Surrogate-model predictions

* BeO [P63mc], Hf on the Be site paired with a Be vacancy with charge -2, wurtzite: ML-r2SCAN activation energy for migration 2.49 eV
* rhombohedral perovskite LaAlO3, Ag occupying one Al site directly beside a single Be interstitial: ML-HSE06 binding energy for all-neutral constituents 8.25 eV
* wurtzite ZnO, N interstitial carrying total charge -3: estimated HSE06 hopping barrier for long-range diffusion 1.74 eV
* α-Al2O3, Mn at an Al site paired with a Cr atom at an interstitial site: estimated HSE06 (remark: shallow levels aren't counted) transition level above valence band (+1/0) 3.85 eV
* ZnS [F-43m], +3 state of mobile interstitial Bi, zinc-blende: estimated r2SCAN long-range migration barrier 1.27 eV
* silicon, Cu interstitial and one Cu atom in an interstitial position on neighbouring sites: estimated HSE06 complex binding energy for total charge +1 0.27 eV
* zinc-blende ZnTe, interstitially diffusing Ga [0]: ML-estimated r2SCAN long-range migration barrier 0.92 eV
* β-Si3N4, nearest-neighbour configuration of Te substituting for N and the H_i defect: ML-estimated HSE06 binding energy (positive if they attract) (Te_N(+1) + H_i(-1) → Te_N–H_i(0)) 1.4 eV
* zinc-blende CdTe, substitutional Ga on the Te site next to an extra Li atom between lattice sites: ML-HSE06 (remark: shallow levels aren't counted) depth of the +2/+1 level below the CBM 1.44 eV
* zinc-blende InP, As on In's site next to Nb on In's site: surrogate HSE06 (remark: shallow levels aren't counted) +4/+3 level, VBM-referenced 0.01 eV
* α-quartz SiO2, nearest-neighbor pair of a Sb atom occupying a Si site and a N_O substitution: ML-predicted HSE06 energy lowering upon pairing, N_O(-1) + Sb_Si(+1) → N_O–Sb_Si(0) 2.6 eV
* cubic diamond (C), Ge_C-Ti_C pair: ML-HSE06 complex binding energy, Ge_C(0) + Ti_C(-1) → Ge_C–Ti_C(-1) -1.2 eV
* GaAs [F-43m], migration of interstitial bismuth, zinc-blende, charge +1: ML-predicted r2SCAN long-range migration barrier 1.04 eV
* antiferrodistortive SrTiO3, Ti on the Sr sublattice in the first coordination shell of interstitial Ni: ML-estimated HSE06 (remark: shallow levels aren't counted) ε(+3/+2) above the valence band maximum 2.55 eV
* monoclinic ZrO2 [P21/c], substitutional Mg on the Zr site and S occupying one O site on neighbouring sites: ML-predicted HSE06 (remark: shallow levels aren't counted) transition level above valence band (+4/+2) 1.53 eV
* GeO2, In interstitial [+3], rutile: surrogate r2SCAN migration barrier 0.58 eV
* bixbyite In2O3, extra, interstitial Cr atom beside substitutional Hf on the In sublattice: estimated HSE06 binding energy in the neutral charge state 0.11 eV
* CaF2 [Fm-3m], interstitial N atom paired with B occupying one Ca site at nearest-neighbour distance: surrogate HSE06 (remark: shallow levels aren't counted) transition level for 0/-2 relative to the VBM 8.03 eV
* β-Ga2O3, first-neighbour pair formed by C on the Ga sublattice and Sn on the Ga sublattice: estimated HSE06 binding energy (positive if they attract) (C_Ga(+2) + Sn_Ga(+1) → C_Ga–Sn_Ga(+3)) -0.52 eV
* molybdenite (MoS2) [P63/mmc], Si-on-S substitution immediately neighbouring the Na-on-Mo substitution: ML-HSE06 energy released by the reaction Na_Mo(-1) + Si_S(0) + h⁺ → Na_Mo–Si_S(0) 2.04 eV
* cubic Sc2O3, one In atom in place of a host Sc atom and substitutional Mg on the Sc site side by side: ML-estimated HSE06 (remark: shallow levels aren't counted) (-1/-3) level measured from the valence band maximum 5.61 eV
* cubic Y2O3 [Ia-3], Cd substituting for Y next to an extra, interstitial Cl atom: surrogate HSE06 binding energy in the neutral charge state 1.96 eV
* germanium, interstitially diffusing Y carrying total charge +1: ML-estimated r2SCAN migration energy 1.42 eV
* beta-SiC, Zn on C's site next to interstitial F: surrogate HSE06 binding energy associated with Zn_C(0) + F_i(+1) → Zn_C–F_i(+1) 1.94 eV